# Values estimated by a neural network (not simulated directly)

[ML-DFT-r2SCAN] Fe66Co20La14 glass (at.%) (remark: a learned potential made the glass; the modulus is about 15% above a fully relaxed glass's): Young's modulus E = 90 GPa
[ML-r²SCAN+rVV10] C16H14Cl2Mo2Si6O5 [P-1]: predicted electronic band gap = 2.21 eV
[ML-r²SCAN+rVV10] ferroelectric orthorhombic ZrO2 (110)/Cu3Al (100) junction (remark: this method failed a lab check): work of separation = 1.61 J m-2
[ML-DFT-HSE06] SrGeSnO5 [C2/c]: electronic contribution to the dielectric constant = 3.31
[ML-r²SCAN with HSE06's shift] Ge17Sb7Te35Se41 glass (at.%) (remark: a learned potential made the glass; this method failed a lab check): predicted Tauc gap = 1.00 eV
[ML-r²SCAN+U+rVV10] ZnF4 [Cmmm]: effective mass of holes = 2.15 m0
[ML-r²SCAN+U+rVV10] Zn2MnO4 [Imma]: shear modulus μ = 67 GPa
[ML-DFT-r2SCAN] MnFe3Al4 [P4/mmm], (201) surface: work function φ = 4.45 eV